Estimates for ideal, clean interfaces

Task: estimate the ML-estimated r²SCAN+rVV10 result for tetragonal NbTe4(110) on tetragonal NbP(103).
Answer: work of separation 0.72 J/m²

Task: estimate the ML-estimated r²SCAN+rVV10 result for tetragonal TiAlN2(001) [rock salt (100)] on wurtz-kesterite Ag2ZnSiS4(010) (remark: this method failed a lab check: work of separation).
Answer: work of separation 1.12 J/m²